Machine-learning estimates, not calculations

## zinc-blende gallium arsenide in F-43m, O–Se complex (O_As–Se_As)
ML-estimated HSE06 results
binding energy (positive if they attract) (Fermi level at mid-gap): 0.12 eV

## beta-gallium oxide in C2/m, Nb–P complex (Nb_Ga–P_Ga)
estimated HSE06 results
binding energy (positive if they attract) (between neutral defects): 0.32 eV

## hexagonal gallium nitride, Ga–Ga complex (Ga_i–Ga_i)
surrogate HSE06 results
binding energy (positive if they attract) (between neutral defects): 1.37 eV

## diamond cubic silicon in Fd-3m, Al–Ga complex (Al_Si–Ga_Si)
ML-predicted HSE06 results
binding energy (positive if they attract) (Fermi level at the valence band's top): 0.6 eV

## CuAu-I ordered InGaAs2, F–Ge complex (F_As–Ge_In), ordered alloy
ML-HSE06 results
binding energy (positive if they attract) (Fermi level at the conduction band's bottom): 0.6 eV

## low quartz (silica), Mg–N complex (Mg_Si–N_i)
estimated HSE06 results
binding energy (positive if they attract) (Mg_Si(-2) + N_i(0) → Mg_Si–N_i(-2)): 0.44 eV

## ferroelectric orthorhombic hafnium oxide, Sn–Ti complex (Sn_Hf–Ti_Hf)
ML-HSE06 results
binding energy (positive if they attract) (Fermi level at mid-gap): 0.11 eV

## beta-silicon nitride in P63/m, Sn–Y complex (Sn_Si–Y_Si)
estimated HSE06 results
binding energy (positive if they attract) (Fermi level at the valence band's top): 0.2 eV

## c-indium oxide, Cr–O complex (Cr_i–O_i)
ML-predicted HSE06 results
binding energy (positive if they attract) (between neutral defects): 2.01 eV

## orthorhombic Si2N2O (disilicon dinitride oxide) in Cmc21, Zn–Mn complex (Zn_Si–Mn_i)
ML-estimated HSE06 results
binding energy (positive if they attract) (Zn_Si(-2) + Mn_i(0) → Zn_Si–Mn_i(-2)): 0.54 eV

## monoclinic InGaZnO4 (IGZO) in P2/m, As–Lu complex (As_Zn–Lu_Zn), ordered alloy
ML-estimated HSE06 results
binding energy (positive if they attract) (As_Zn(+2) + Lu_Zn(+1) → As_Zn–Lu_Zn(+3)): -0.51 eV

## rutile tin dioxide, Ca–In complex (Ca_Sn–In_Sn)
ML-predicted HSE06 results
binding energy (positive if they attract) (Ca_Sn(0) + In_Sn(-1) → Ca_Sn–In_Sn(-1)): 0.51 eV